# Predictions of a model fitted to DFT (not calculations)

Al2Ba3P4 (No. 15), Al_i center; ML-HSE06 (remark: further charges may be stable); transition level above valence band (0/-1): 1.73 eV
Au2SnS2 (P21/c), Sn on S's site; ML-r2SCAN+rVV10 with HSE06 band edges (remark: further charges may be stable); transition level above valence band (0/-1): 0.77 eV
Sn2CdBeP4 (No. 82), Li_Cd center; ML-DD-RSH-CAM (remark: further charges may be stable); transition level above valence band (0/-1): 0.01 eV
FeCoMg2LiS5 (No. 5), V_Mg center; ML-HSE06 (remark: further charges may be stable); transition level above valence band (0/-1): 0.87 eV